Within ML-r2SCAN with HSE06's shift, amorphous La₂₃Si₃S₇₄ (at.%) (remark: a learned potential made the glass; this method failed a lab check) is found to have a predicted Eg (Tauc) of 2.7 eV.
Within ML-r2SCAN with HSE06's shift, amorphous Si70Nb24N6 oxynitride with 10% N (remark: a learned potential made the glass; this method failed a lab check) is found to have a predicted Eg (Tauc) of 4.2 eV.
amorphous (ZnO)₀.₄₂₆(SnO₂)₀.₃₉₁(La₂O₃)₀.₁₈₃ was studied in ML-r2SCAN with HSE06's shift (remark: a learned potential made the glass; this method failed a lab check), where its predicted Eg (Tauc) equals 3.2 eV.
Within ML-r2SCAN with HSE06's shift, amorphous Ag₅Ge₂₁Te₁₇Se₅₇ (at.%) (remark: a learned potential made the glass; this method failed a lab check) is found to have a predicted Eg (Tauc) of 1.1 eV.
Within ML-r2SCAN with HSE06's shift, amorphous (SiO₂)₀.₇₇₂(La₂O₃)₀.₁₇(ZnO)₀.₀₅₈ (remark: a learned potential made the glass; this method failed a lab check) is found to have a predicted Eg (Tauc) of 6.5 eV.
amorphous Hf₀.₆₄Al₀.₃₆O₀.₉₂₉N₀.₅₉₄ was studied in ML-r2SCAN with HSE06's shift (remark: a learned potential made the glass; this method failed a lab check), where its predicted Eg (Tauc) equals 3.7 eV.
amorphous (SrO)₀.₃₇(MgO)₀.₂₅(TiO₂)₀.₂(SiO₂)₀.₁₈ was studied in ML-r2SCAN with HSE06's shift (remark: a learned potential made the glass; this method failed a lab check), where its predicted Eg (Tauc) equals 4.8 eV.
amorphous (HfO₂)₀.₇₃(SiO₂)₀.₁₆(ZnO)₀.₁₁ was studied in ML-r2SCAN with HSE06's shift (remark: a learned potential made the glass; this method failed a lab check), where its predicted Eg (Tauc) equals 5.5 eV.